# Machine-learning estimates for known or invented materials

Formula  Space group  System  Method  Remark  Result
LaAlZnInCu  Pm  (11-1) surface  ML-r²SCAN  -  work function 3.78 eV
Ca3Yb2O5Te  P2/c  -  ML-HSE06  -  electronic permittivity 4.39
Pb(110)/1L-WSi₂N₄ junction  -  -  ML-r2SCAN+rVV10  -  unrelaxed work of separation 0.29 J/m²
wurtzite-structured ZnO(101̄0)/Cd(0001) interface  -  -  ML-r2SCAN+rVV10 with HSE06 band edges  -  electron barrier 0.01 eV
BaBeB₄O₈  P6₃mc  B_O + O_B antisite pair, charge: 0  ML-r²SCAN  -  energy to exchange two nearby atoms 9.47 eV
film of Y₂BiO₂(103) on Lu₂O₃(110)  -  -  ML-r2SCAN+rVV10 with HSE06 band edges  this method failed a lab check  electron barrier 2.00 eV
As₁₈Te₁₁S₇₁ glass (at.%)  -  -  ML-r2SCAN+D3  a learned potential made the glass  formation energy 0.03 eV/atom
MoGe₂  P6₂22  neutral missing germanium atom (V_Ge), Ge-rich growth conditions  ML-r²SCAN  -  formation energy 0.69 eV
Zn₂Sc₂O₅  R3m  -  ML-r²SCAN  -  electronic permittivity by r2SCAN 4.17
Lu₃Y deposited on a-HfO₂  -  -  ML-r²SCAN  a learned potential made the glass; this method failed a lab check  effective work function 3.33 eV
Ge₄₇Se₂₇S₂₆ glass (at.%)  -  -  ML-r²SCAN  a learned potential made the glass  static dielectric constant 17.5
La₂TlO₅  P2₁/c  (102̄) slab  ML-r²SCAN  -  ionization potential 5.50 eV
Na₄Sn₃Br₂O₉  P2₁  -  ML-r²SCAN  -  mean lattice thermal conductivity with one isotope of each element at 300 K by the Boltzmann equation in r2SCAN 1.99 W/(m K)
SiO2  P21/c  (30-2) surface  ML-r²SCAN  -  ionization potential 7.80 eV
Rh(100)/1L-InSe junction  -  -  ML-r2SCAN+rVV10  -  unrelaxed work of separation 1.89 J/m²
Zr₃B₃N  P3̄m1  -  ML-r²SCAN  without LO-TO splitting  highest zone-center phonon 760 cm-1
AgLiInAlTe4  I-4  Ho on In's site  ML-HSE06  further charges may be stable; 4f levels left out  transition level above valence band (+1/0) 0.01 eV
Cs₂RbScF₆  Fm3̄m  (110) slab  ML-r²SCAN  -  ionization potential 7.58 eV
crystalline W₃Ag deposited on a-HfO₂  -  -  ML-r²SCAN  a learned potential made the glass; this method failed a lab check  effective work function 4.03 eV
W(110)/1L-ZrSe₂ junction  -  -  ML-r2SCAN+rVV10  -  unrelaxed work of separation 1.82 J/m²
GaCr4Te8  F-43m  (110) surface  ML-r2SCAN+rVV10  -  surface energy 0.54 J/m2
Al₂InPd₉  P4/mmm  -  ML-r²SCAN  -  estimated band gap 0.00 eV
V4GaC2  R-3m  (0001) surface  ML-RPBE  -  adsorption energy of CO by RPBE -2.33 eV
BaIn₄Se₇  Pmn2₁  missing selenium atom (V_Se)  ML-r2SCAN with HSE06 band edges  further charges may be stable  transition level above valence band (0/-1) 1.91 eV
RbAc(SO₄)₂  P3̄m1  -  ML-r²SCAN  -  electron effective mass 0.57 m_e
Ba₃AlSb₃  Cmce  (100) slab, from the bulk band edges  ML-HSE06  -  ionization potential 3.57 eV
SmZr₂Al₂Rh₅O₁₆  P1  -  ML-r²SCAN  -  electronic permittivity 7.00
Zr₃Si deposited on a-HfSiO₄  -  -  ML-r²SCAN  a learned potential made the glass; this method failed a lab check  effective work function 3.89 eV
glassy Co₈₁Fe₁₁Nb₄B₄ (at.%)  -  -  ML-r²SCAN  a learned potential made the glass  formation energy 0.09 eV/atom
AlN(101̄0)/As₂Te₃(001)  -  -  ML-r2SCAN+rVV10  this method failed a lab check  work of separation 0.83 J/m²
Si₀.₇₁Mg₀.₂Y₀.₀₉O₀.₂₉N₀.₉₈ glass  -  -  ML-r2SCAN+rVV10  a learned potential made the glass  formation energy -1.60 eV/atom
ErSb/α-Ga₂O₃(0001) Schottky junction  -  -  ML-r²SCAN  -  interface energy -3.31 J/m²